1L-MoSi2N4 contacted by Zn(10-10) by ML-r2SCAN+rVV10 => unrelaxed work of separation W_sep 0.3 J m⁻²
LaAlxSc1−xO3 (x = 0.25)–AgNbO3 heterointerface, pseudomorphic on La0.5Y0.5Al0.25Lu0.75O3(001) by an ML model of a dielectric-dependent hybrid+SOC (remark: this method failed a lab check) => VBM of LaAl0.25Sc0.75O3 relative to AgNbO3 -0.8 eV
tetragonal Al1 Rb1 Te2 (space group I4/mcm) by ML-r2SCAN+rVV10 (remark: without LO-TO splitting) => maximum zone-center phonon frequency (no LO-TO splitting) 348 cm^-1
1L-PdS2 contacted by NiAl(110) by ML-r2SCAN+rVV10 => unrelaxed work of separation W_sep 1.7 J m⁻²
Gd8Lu7CrO24 (space group P-1) by ML-r2SCANh => heat of formation -3.7 eV per atom
AgMgGaTe3 (space group Cm), Ag vacancy by ML-DD-RSH-CAM (remark: further charges may be stable) => transition level ε(0/+1) measured from the VBM 0.0 eV
Pt host with Co solute at T = 600 K by ML-DFT (r2SCAN) => Gibbs free energy of grain boundary segregation 0.0 eV
monoclinic Ba2 O6 Sr1 Tc1 (space group P21/c) by ML-DFT (r2SCAN) => heat of formation -2.6 eV per atom
aluminum calcium zinc oxide glass (Al0.64Ca0.2Zn0.16O1.32) by ML-r2SCAN+rVV10 (remark: a learned potential made the glass) => Young modulus 110 GPa
monoclinic Dy1 Mg1 Na1 Se3 (space group P21/c) by ML-r2SCAN+rVV10 => average electron effective mass 0.6 m0
(0001) trigonal Ag2 Cu1 S6 Te2 surface (space group P-31m) by ML-r2SCAN+D4 => specific surface energy 0.2 J m⁻²
monoclinic K1 Pb1 Rb1 S3 (space group C2/c) by ML-DFT (r2SCAN) => average electron effective mass 0.5 m0
monolayer Bi2Te3 on HfSiS by ML-r2SCAN+rVV10 with HSE06 band edges (remark: this method failed a lab check) => Schottky barrier Φn -0.3 eV
As-Te glass (45 at.% Te, balance As) by ML-r2SCAN+D3 (remark: a learned potential made the glass) => formation energy 0.1 eV per atom
film of NiBi2 on GaP(110) by ML-r2SCAN with HSE06 band edges (remark: this method failed a lab check) => Schottky barrier Φn 1.3 eV
amorphous Zr44Hf25Nb17Y14 oxide by ML-r2SCAN+rVV10 (remark: a learned potential made the glass) => formation energy -3.6 eV per atom
P6/mmm YSi2(10-11) on P4/nmm BaHfN2(001) by ML-r2SCAN+rVV10 with HSE06 band edges (remark: this method failed a lab check) => Schottky barrier Φn 1.5 eV
monoclinic F8 Ru1 Sr2 (space group C2/m) by ML-r2SCAN and HSE06 => static dielectric constant κ 6.2
monoclinic Ba2 Co2 N1 P2 (space group C2/m) by ML-DFT (r2SCAN) => shear modulus G 38 GPa
Sr-terminated SrZrO3(101)/Sb(0001) interface by ML-r2SCAN+rVV10 with HSE06 band edges => Schottky barrier Φn 3.1 eV
Au3NbTe4 (space group P2) by ML-DFT (r2SCAN) (remark: without LO-TO splitting) => maximum zone-center phonon frequency (no LO-TO splitting) 228 cm^-1
tetragonal Hf1 O2 (space group P42/mnm), migration of the oxygen interstitial, path: the easiest by ML-r2SCAN on a learned potential's paths => diffusion barrier 1.1 eV
AgZn2InS4 (space group P6322), (0001) surface, from the bulk band edges by ML-hybrid DFT (HSE06) => ionization potential (IP) 5.8 eV
monoclinic Ac1 Ca2 O6 Sb1 (space group Pc) by ML-hybrid DFT (HSE06) => predicted band gap 5.6 eV
CuInSeS (space group Cc), V on Cu's site, in the growth that favours it most by ML-r2SCAN with HSE06 band edges (remark: further charges may be stable) => E_form (EF at midgap) 1.1 eV
rhombohedral Cd1 F2 O6 S2 (space group R-3) by ML-r2SCAN+rVV10 => mh 5 m0
monoclinic As2 Mg1 O4 (space group P21/c), arsenic monovacancy, optimal growth conditions for forming the defect by ML-r2SCAN+rVV10 with HSE06 band edges (remark: further charges may be stable) => E_form (EF at midgap) 3.2 eV
trigonal Au6 Pd7 Sn1 Te19 (space group P3m1) by ML-r2SCAN+rVV10 => shear modulus G 19 GPa
(1 0 -1) monoclinic Cr4 Ir2 Rh3 surface (space group C2/m) by ML-DFT (r2SCAN) => work function φ 4.3 eV
GaP1−xSbx (x = 0.4375)–In0.4375Al0.125Ga0.4375As heterointerface, pseudomorphic on Zn0.875Cd0.125Se(001) by ML-HSE06+SOC (remark: this method failed a lab check) => CBM of In0.4375Al0.125Ga0.4375As relative to GaP0.5625Sb0.4375 -0.6 eV
rhombohedral O3 Ti1 Zn1 (space group R-3), oxygen vacancy hopping, ion charge: -2, path: the easiest by ML-r2SCAN on a learned potential's paths => diffusion barrier 0.8 eV
Na2Te(111) (Fm-3m)/Bi2Se3(0001) (R-3m) heterojunction by ML-r2SCAN+rVV10 with HSE06 band edges => VBM of Na2Te relative to Bi2Se3 0.8 eV